Estimates, from a fitted model

Columns: ML-estimated modulus of compression [gigapascals]; ML-estimated formation enthalpy [eV/atom]; ML-estimated highest zone-center phonon frequency [THz]
SrMnH9 = 32 -0.16 63.3
Sn4Er2CN6 = 80 -0.53 37.8
NaNdSi2O6 = 90 -3.3 31.8
PtNi3Co3Cr3 = 190 -0.07 8.64
PbGdO3 = 120 -2.5 17.1
Mg0.8Au0.2 = 53 -0.29 8.42
Zn3V3Tm3As2O20 = 100 -2.5 28.6
SnZnLi = 48 -0.26 8.68
Li4N5 = 35 -0.27 47.9
Sb3P2Ni = 75 -0.15 10.2
In0.539Nb2.94V0.06Te4 = 74 -0.53 8.48
BaBiO2Br = 40 -2.1 15.9
Rb1.66Fe2.8Ti5.2O16 = 130 -2.7 25.6
CaHF = 62 -2.5 26.5
In3LiF10 = 52 -2.8 18.5
Mn3Sc2Si3O12 = 150 -3.1 29.4
VGe2 = 130 -0.17 8.64
K0.9Cs0.1Br = 15 -2.0 3.78
NdSiPd = 110 -1.0 9.35
Na0.54Ca0.7Mg0.46Ti0.3Si2O6 = 100 -3.1 32.5
InO2 = 190 -1.5 22.6
LaO2 = 150 -3.3 20.7
Re2Mn2O7 = 180 -1.9 21.3
Cr2CN = 290 -0.39 21.9
Gd2BaO4 = 110 -3.6 17.5
Mn2CoWO6 = 140 -2.0 23.2
Cu3YMg2O7 = 130 -2.1 19.7
cubic Ru4TmP12 (Im-3) = 180 -0.66 15.2
Mn3Al2Ge3O12 = 170 -2.4 26.3
In0.3Co2.7C = 220 0.03 19.4
Ca0.25Sr0.75MgZnF6 = 70 -3.6 16.8
LaPPd = 100 -1.4 8.14